Formula  Symmetry  Functional  Intrinsic resistivity at 300 K [μΩ·cm]
Y₅Zr₃Ni₁₆As₁₂  P6̄2m  ML-DFT (PBEsol)  122
TiZnFe14Co2Cu  F-43m  ML-DFT (r2SCAN)  22
TbRh₆Ge₆  P6/mmm  ML-DFT (PBEsol)  34
Zr24Al24Zn7Ga  C2/m  ML-DFT (r2SCAN)  74
ScGa₄Si  Cmmm  ML-DFT (r2SCAN)  17
Sr₃Pd₃Zn  C2/m  ML-DFT (r2SCAN)  21
TiNi₂N₂  C2/c  ML-DFT (r2SCAN)  51
La2MoC2  P42/mnm  ML-DFT (r2SCAN)  128
SrPdSn₃  Cmcm  ML-DFT (r2SCAN)  25
SrCu₂Si₂  I4/mmm  ML-DFT (r2SCAN)  10
Nb₄Ir₃W₂C₃  P1̄  ML-DFT (r2SCAN)  60
zirconium carbide  Fm3̄m  ML-DFT (r2SCAN)  18
HoAlGa  P6̄2m  ML-DFT (r2SCAN)  32
Hf6NiGa2  P-62m  ML-DFT (r2SCAN)  58
Mn₂AlCu₄Ir  P2₁/m  ML-PBEsol with spin–orbit coupling  24
LaOs₂Ge₂  I4/mmm  ML-DFT (r2SCAN)  24